Output of a DFT surrogate for possibly hypothetical materials (not simulated directly).

| Compound | Theory | Barrier height Φ$_{Bn}$ [eV] |
|---|---|---|
| Pt(111)–zinc blende-structured BN(110) interface | ML-r2SCAN+rVV10 with HSE06 band edges | 3.25 |
| TiAl(101) on Si3N4(10−10) (β-silicon nitride structure) | ML-r2SCAN+rVV10 with HSE06 band edges | 3.07 |